Calculated results with some random noise added

approximate r²SCAN gives C migration by the vacancy mechanism in GeO2 [P3121] (α-quartz, on O's site, paired with a vacancy of O, charge 0, unpaired electrons: 2) an energy barrier for three-dimensional migration of 2.5 eV. approximate HSE predicts that Zr_i migration in polar orthorhombic hafnium oxide (charge state +4) (remark: r2SCAN's barrier changed by +0.48 eV from the smaller supercell to the larger, so it may not be converged in the cell's size) has an E_mig along [0 0 1] of 2.96 eV.